Machine-learning estimates, not calculations

Compound & Method & Separation work [J m-2] \\
\hline
hexagonal Zr (0001)/hexagonal ZrB$_2$ (10$\bar{1}$1) & surrogate r2SCAN+rVV10 & 4.27 \\
Fm-3m MgO(100) on I4/m Ba2CaWO6(110) & surrogate r2SCAN+rVV10 & 1.75 \\